Task: estimate the ML-r²SCAN+rVV10 result for glassy SiPBOx (Si:P:B = 49:29:22) (remark: a learned potential made the glass).
Answer: Young's modulus E 52.1 GPa

Q: What does ML-DFT-r2SCAN give for melt-quenched amorphous Ni–Cu–Si (76 at.% Ni, 10 at.% Cu and 14 at.% Si) (remark: a learned potential made the glass; the modulus is about 15% above a fully relaxed glass's)?
A: The Young's modulus E is 122 GPa.

Task: estimate the ML-DFT-r2SCAN result for amorphous W58Nb13Si29 (remark: a learned potential made the glass; the modulus is about 15% above a fully relaxed glass's).
Answer: Young's modulus E 223 GPa

Task: estimate the ML-r²SCAN+rVV10 result for glassy ZnLaGaOx (Zn:La:Ga = 53:27:20) (remark: a learned potential made the glass).
Answer: Young's modulus E 84 GPa

Q: What does ML-r²SCAN+rVV10 give for amorphous Si69Al31 oxynitride with 16% N (remark: a learned potential made the glass)?
A: The Young's modulus E is 107 GPa.

Q: What does ML-r²SCAN+rVV10 give for glassy Ca–Si–B (55 at.% Ca, 41 at.% Si and 4 at.% B, 2.569 g/cm3) (remark: a learned potential made the glass)?
A: The Young's modulus E is 56 GPa.

Task: estimate the ML-r²SCAN+rVV10 result for amorphous Si61Al39 oxynitride with 37% N (remark: a learned potential made the glass).
Answer: Young's modulus E 156 GPa

Q: What does ML-r²SCAN+rVV10 give for glassy Al-Ba-O-N (cation ratio Al:Ba = 74:26, N/(N+O) = 0.5) (remark: a learned potential made the glass)?
A: The Young's modulus E is 109 GPa.

Q: What does ML-r²SCAN+rVV10 give for amorphous Si66Al17Co12B5 oxide (remark: a learned potential made the glass)?
A: The Young's modulus E is 68 GPa.

Task: estimate the ML-r²SCAN+rVV10 result for glassy TeAlOx (Te:Al = 51:49) (remark: a learned potential made the glass).
Answer: Young's modulus E 68 GPa

Task: estimate the ML-r²SCAN+rVV10 result for glassy In–Te–Se (10 at.% In, 26 at.% Te and 64 at.% Se) (remark: a learned potential made the glass).
Answer: Young's modulus E 18.4 GPa

Q: What does ML-r²SCAN+rVV10 give for glassy bismuth aluminum oxide (Bi0.83Al0.17O1.5) (remark: a learned potential made the glass)?
A: The Young's modulus E is 47.2 GPa.

Task: estimate the ML-r²SCAN+rVV10 result for glassy BiZrOx (Bi:Zr = 69:31) (remark: a learned potential made the glass).
Answer: Young's modulus E 60 GPa

Q: What does ML-r²SCAN+rVV10 give for glassy Hf-Si-O-N (cation ratio Hf:Si = 77:23, N/(N+O) = 0.15) (remark: a learned potential made the glass)?
A: The Young's modulus E is 138 GPa.

Q: What does ML-r²SCAN+rVV10 give for amorphous Sn87Zn9Ti4 oxide (remark: a learned potential made the glass)?
A: The Young's modulus E is 127 GPa.

Q: What does ML-DFT-r2SCAN give for melt-quenched amorphous Fe–Nb–Ta (69 at.% Fe, 19 at.% Nb and 12 at.% Ta) (remark: a learned potential made the glass; the modulus is about 15% above a fully relaxed glass's)?
A: The Young's modulus E is 141 GPa.